Estimated by a model fitted to DFT

ML-estimated r²SCAN+rVV10 run on Pm-3m CoAl(110) on F-43m CdSe(100) (remark: this method failed a lab check: work of separation) finished: work of separation = 1.84 J/m²
ML-estimated r²SCAN+rVV10 run on hexagonal MoP(10-10)/hexagonal PdTe(10-11) finished: work of separation = 1.63 J/m²
ML-estimated r²SCAN+rVV10 run on orthorhombic perovskite-type SrHfO3(001)–Fe(110) interface (remark: this method failed a lab check: a work of adhesion's change between two substrates) finished: work of separation = 1.7 J/m²
ML-estimated r²SCAN+rVV10 run on molybdenum disilicide-type WSi2(110)–Na(110) interface (remark: this method has passed no lab check, and failed one on pairs that react) finished: work of separation = 1.37 J/m²
ML-estimated r²SCAN+rVV10 run on cubic ScS(100)/cubic GaAs(100) (remark: this method failed a lab check: work of separation) finished: work of separation = 0.84 J/m²
ML-estimated r²SCAN+rVV10 run on Pmmn CuTe(001) on P6/mmm HfB2(10-11) finished: work of separation = 0.87 J/m²
ML-estimated r²SCAN+rVV10 run on Pnma CoB(210) on Fd-3m YPt2(110) finished: work of separation = 3.41 J/m²
ML-estimated r²SCAN+rVV10 run on β-Co(100)/tetragonal Hf2Si(001) finished: work of separation = 4.31 J/m²
ML-estimated r²SCAN+rVV10 run on R-3c AlF3(01-12) on P4/mmm K2PtCl4(001) finished: work of separation = 0.21 J/m²
ML-estimated r²SCAN+rVV10 run on I4/mcm Zr2Ni(110) on Fd-3m Si(111) (remark: this method failed a lab check: work of separation) finished: work of separation = 3.88 J/m²
ML-estimated r²SCAN+rVV10 run on Fm-3m Rh(110) on Fm-3m Co2FeAl(110) finished: work of separation = 4.31 J/m²
ML-estimated r²SCAN+rVV10 run on face-centered cubic Au(111)/tetragonal Ta5Ge3(110) finished: work of separation = 3.45 J/m²
ML-estimated r²SCAN+rVV10 run on body-centered cubic W(110)/tetragonal Cu2WS4(001) (remark: this method failed a lab check: work of separation) finished: work of separation = 1.77 J/m²
ML-estimated r²SCAN+rVV10 run on fluorite-type PtIn2(110)/hexagonal Co(0001) finished: work of separation = 2.7 J/m²
ML-estimated r²SCAN+rVV10 run on Ir(111) on Ti2N(111) (anti-rutile structure) (remark: this method has passed no lab check, and failed one on pairs that react) finished: work of separation = 4.51 J/m²
ML-estimated r²SCAN+rVV10 run on tetragonal W2B(001)/hexagonal AuSn(10-10) finished: work of separation = 3.14 J/m²
ML-estimated r²SCAN+rVV10 run on B1 MgO(100)/cubic SrTe(100) finished: work of separation = 0.39 J/m²
ML-estimated r²SCAN+rVV10 run on rhombohedral KYS2(0001)/hexagonal BaAgP(0001) finished: work of separation = 1.27 J/m²
ML-estimated r²SCAN+rVV10 run on hexagonal Ru(0001)/cubic V3Si(100) finished: work of separation = 5.4 J/m²
ML-estimated r²SCAN+rVV10 run on orthorhombic Rb2P3(111)/proustite Ag3AsS3(11-20) finished: work of separation = 0.81 J/m²
ML-estimated r²SCAN+rVV10 run on tetragonal Ta5Ge3(101)/cubic AuZn(110) finished: work of separation = 2.6 J/m²
ML-estimated r²SCAN+rVV10 run on orthorhombic NiSi(001)/face-centered cubic Pt(110) finished: work of separation = 4.47 J/m²
ML-estimated r²SCAN+rVV10 run on hexagonal Zr5Al3C(0001)/hexagonal Ta3AlC2(0001) finished: work of separation = 4.52 J/m²
ML-estimated r²SCAN+rVV10 run on cubic Ag2O(110)/cubic SiGe(110) finished: work of separation = 2.72 J/m²